1. Bi2Au (Fm-3m, cubic): ML-r²SCAN+rVV10 G-modulus 11.5 GPa
2. PbNb2O6 (C2/c): ML-r²SCAN+rVV10 (remark: without LO-TO splitting) top zone-centre optical mode 870 cm⁻¹
3. a-Ge0.85Y0.15Ox: ML-r²SCAN (remark: a learned potential made the glass) per-atom formation energy -2.29 eV per atom
4. monolayer palladium disulfide on an iridium(110) electrode: ML-r²SCAN+rVV10 unrelaxed W_sep 2.65 J m-2
5. Hf4CuSi4/gallium arsenide (001) contact: ML-r²SCAN interfacial energy 0.57 J m-2
6. VAs7Au8O32 (103) surface (P4/nmm, tetragonal): ML-r²SCAN γ_surf 0.63 J m-2
7. TaLuPb2O6 (P-1, triclinic), at a temperature of 300 K: ML-r²SCAN phonon thermal conductivity of the isotopically pure crystal 1.27 W/m·K
8. PtCuAgO4 (31-1) surface (C2/m, monoclinic): ML-RPBE DFT (RPBE) adsorption energy for O* 2.32 eV
9. GeO2 (Pbcn, orthorhombic), As substitutional on Ge (As_Ge), at the allowed chemical potentials that minimize its formation energy: ML-r²SCAN with HSE06 band edges (remark: further charges may be stable) formation energy for EF in the middle of the band gap -0.26 eV
10. MoGd2O5 (I41/amd, tetragonal): ML-r²SCAN G-modulus 68 GPa
11. Mg8Ga2H6Pd16Pt (P4/mmm, tetragonal): ML-r²SCAN ωp 4.01 eV
12. a-SiO2/(Rb,Gd)Ox/a-HfO2 (Rb:Gd = 75:25 in the interlayer): ML-r²SCAN (remark: a learned potential made the glass; this method failed a lab check; the HfO2 is largely crystalline) gate threshold voltage shift -1.721 V
13. WO8N2 (P21/c, monoclinic): ML-r²SCAN+rVV10 G-modulus 7.8 GPa
14. LuMg(100) on top of CaZn2As2(0001): ML-r²SCAN+rVV10 (remark: this method failed a lab check) W_sep 2.41 J m-2
15. Ba2U2NbInO12 (P1): ML-r²SCAN+U me* 32 mₑ
16. TiP4O12 (100) surface (Pbcn, orthorhombic): ML-r²SCAN E_ads(O) from r2SCAN 3.32 eV
17. ScGa4Be (P-3m1): ML-r²SCAN incompressibility 83 GPa
18. monolayer WSi2N4 on a rhodium(111) electrode: ML-r²SCAN+rVV10 unrelaxed W_sep 0.54 J m-2
19. β-Al1.25In0.25Ga0.5O3–β-(In0.125Ga0.875)2O3 heterointerface on β-Al0.5Ga1.5O3(010): an ML model of a dielectric-dependent hybrid + spin-orbit coupling (remark: this method failed a lab check) VBO (β-Al1.25In0.25Ga0.5O3 relative to β-In0.25Ga1.75O3) -0.12 eV
20. a-W0.85Zr0.15Ox: ML-r²SCAN with HSE06's shift (remark: a learned potential made the glass; this method failed a lab check) estimated Tauc-plot optical bandgap 4.04 eV
21. Rh3IrSb4 (11-20) surface (P-3m1, trigonal): ML-r²SCAN workfunction 4.78 eV
22. scheelite-type hafnium germanate (112)–zinc(0001) interface: ML-r²SCAN+rVV10 with HSE06 band edges electron Schottky barrier 2.66 eV
23. Ga2NiSm (010) surface (Cmmm, orthorhombic): ML-RPBE DFT (RPBE) adsorption energy for O* -1.44 eV
24. ferroelectric orthorhombic hafnium oxide (110) on top of cadmium fluoride (110), lattice match 2: ML-r²SCAN+rVV10 (remark: this method failed a lab check) W_sep 2.27 J m-2